Properties predicted by machine learning for known or invented materials (not simulated directly):

formula	symmetry	functional	remark	result
monolayer ZrS3 on Cu(111)	-	ML-r2SCAN+rVV10 with HSE06 band edges	this method failed a lab check	electron Schottky barrier 0.2 eV
LiPdSn4	I4/mcm	ML-DFT-r2SCAN	-	free-carrier plasma frequency 4.8 eV
Ta3B4 contact to AlN(000-1)	-	ML-r2SCAN with HSE06 band edges	this method failed a lab check	electron Schottky barrier 2.2 eV
largely disordered IrPb–a-HfO2 interface	-	ML-DFT-r2SCAN	a learned potential made the glass	work per unit area to separate the interface without relaxation 0.6 J/m^2